Machine-learning estimates, not calculations

cubic HfO2(111)/TiO2(110) (P42/mnm) interface
functional: surrogate r2SCAN+rVV10
work of separation per unit area: 0.61 J/m2

C2/c Al2Ge2O7(11-1) on F-43m ZnS(110)
functional: surrogate r2SCAN+rVV10
work of separation per unit area: 0.42 J/m2

P-421m BaSe3(101) on R-3m Cs2O(0001)
functional: surrogate r2SCAN+rVV10
work of separation per unit area: 0.32 J/m2

orthorhombic ZrPtGe(100)/C15 MgCu2(100) interface
functional: surrogate r2SCAN+rVV10
work of separation per unit area: 3.08 J/m2

bcc Li(110)/monoclinic SrAl4O7(110) interface
functional: surrogate r2SCAN+rVV10
remark: this method failed a lab check: work of separation
work of separation per unit area: 1.76 J/m2

cuprite Cu2O(110)/tetragonal SrS2(112) interface
functional: surrogate r2SCAN+rVV10
work of separation per unit area: 1.77 J/m2

cubic Ni3Ge(110)/hexagonal Zr(10-10) interface
functional: surrogate r2SCAN+rVV10
work of separation per unit area: 5.06 J/m2

cubic RuAl(100)/brownmillerite Ba2In2O5(100) interface
functional: surrogate r2SCAN+rVV10
remark: this method failed a lab check: work of separation
work of separation per unit area: 3.12 J/m2

CsCl-type TbZn(100)/bcc Nb(100) interface
functional: surrogate r2SCAN+rVV10
work of separation per unit area: 3.24 J/m2

Fddd TiSi2(001) on Pm-3m TmAu(111)
functional: surrogate r2SCAN+rVV10
work of separation per unit area: 2.8 J/m2

cubic Ti2C(100)/tetragonal FePt(001) interface
functional: surrogate r2SCAN+rVV10
work of separation per unit area: 4.06 J/m2

cubic GaSb(110)/tetragonal CdSnAs2(110) interface
functional: surrogate r2SCAN+rVV10
work of separation per unit area: 1.38 J/m2

F-43m BP(110) on I4mm BaSrTi2O6(100) [perovskite (110)]
functional: surrogate r2SCAN+rVV10
work of separation per unit area: 1.71 J/m2

Pb(001) on Pd2Si(11−21) (Fe2P structure)
functional: surrogate r2SCAN+rVV10
remark: this method has passed no lab check, and failed one on pairs that react
interface separation energy: 1.49 J/m2

Fddd TiSi2(010) on P4/mmm PdHg(111)
functional: surrogate r2SCAN+rVV10
work of separation per unit area: 2.82 J/m2

cubic Si(110)/rhombohedral MgTiO3(01-12) interface
functional: surrogate r2SCAN+rVV10
work of separation per unit area: 1.58 J/m2

trigonal Sc2C(0001)/hexagonal AuSn(10-10) interface
functional: surrogate r2SCAN+rVV10
work of separation per unit area: 2.5 J/m2

R-3m NiCl2(0001) on Pn-3m Cu2O(110)
functional: surrogate r2SCAN+rVV10
work of separation per unit area: 0.53 J/m2

P-31m Ta2N(0001) on P63/mmc Mg(0001)
functional: surrogate r2SCAN+rVV10
work of separation per unit area: 3.11 J/m2

Pnma GdAlO3(001) on P42/nmc ZrO2(100)
functional: surrogate r2SCAN+rVV10
work of separation per unit area: 2.29 J/m2

trigonal Ge2As2Te5(0001)/tetragonal MgH2(110) interface
functional: surrogate r2SCAN+rVV10
work of separation per unit area: 0.21 J/m2

orthorhombic Ag3PS4(010)/cubic Cs2SnCl6(111) interface
functional: surrogate r2SCAN+rVV10
work of separation per unit area: 0.27 J/m2

hexagonal NbN(10-12)/body-centered tetragonal In(110) interface
functional: surrogate r2SCAN+rVV10
work of separation per unit area: 2.66 J/m2

cubic LaPd3(100)/tetragonal Ba3TiS5(001) interface
functional: surrogate r2SCAN+rVV10
remark: this method failed a lab check: work of separation
work of separation per unit area: 1.3 J/m2

Ce(111) deposited on polar orthorhombic hafnia-type ZrO2(100)
functional: surrogate r2SCAN+rVV10
remark: this method failed a lab check: a work of adhesion's change between two substrates
interface separation energy: 2.06 J/m2

C2/m BaBiO3(111) on Immm RbO(001)
functional: surrogate r2SCAN+rVV10
work of separation per unit area: 0.46 J/m2

P-3m1 TiSe2(0001) on R-3m Ba2NF(0001)
functional: surrogate r2SCAN+rVV10
remark: this method failed a lab check: work of separation
work of separation per unit area: 0.55 J/m2

Fm-3m Pt(111) on P6322 BaAl2O4(10-10)
functional: surrogate r2SCAN+rVV10
remark: this method failed a lab check: work of separation
work of separation per unit area: 1.6 J/m2

tetragonal Ba2ZrO4(110)/tetragonal Rb2HgO2(001) interface
functional: surrogate r2SCAN+rVV10
work of separation per unit area: 0.31 J/m2

cubic Li2Te(111)/cubic InP(111)A interface
functional: surrogate r2SCAN+rVV10
work of separation per unit area: 0.66 J/m2

Ibam Ti6Ge5(010) on Pm-3n Nb3Pt(100)
functional: surrogate r2SCAN+rVV10
work of separation per unit area: 3.84 J/m2

P63/m Nb3Se4(10-10) on R-3c Cr2O3(01-12)
functional: surrogate r2SCAN+rVV10
remark: this method failed a lab check: work of separation
work of separation per unit area: 1.62 J/m2